Estimates for ideal, clean interfaces

Crystal & Functional & Remark & Work of separation [J/m^2] \\
\hline
FeAl3Si2 (001) [Pbcn]/SrNb4O6 (001) [P4/mmm] interface & surrogate r2SCAN+rVV10 & - & 2 \\
Al4CO4 (110) [Cmc2_1]/CaSb2O6 (11-20) [P-31m] interface & surrogate r2SCAN+rVV10 & - & 2.5 \\
Fm-3m Au(110) on Pm-3m LaB6(111) & surrogate r2SCAN+rVV10 & - & 1.8 \\
Mg (10-10) [P6_3/mmc]/MgSiAs2 (100) [I-42d] interface & surrogate r2SCAN+rVV10 & this method failed a lab check: work of separation & 1.4 \\
SrPd2 (110) [Fd-3m]/Si3N4 (10-10) [P31c] interface & surrogate r2SCAN+rVV10 & this method failed a lab check: work of separation & 2.9 \\
MnAs (10-11) [P6_3/mmc]/SbI3 (0001) [R-3] interface & surrogate r2SCAN+rVV10 & this method failed a lab check: work of separation & 0.6 \\
R-3m PtTe(0001) on P-3m1 Pr2O2S(0001) & surrogate r2SCAN+rVV10 & this method failed a lab check: work of separation & 0.7 \\
SrHg (110) [Pm-3m]/LaSF (001) [P4/nmm] interface & surrogate r2SCAN+rVV10 & this method failed a lab check: work of separation & 0.9 \\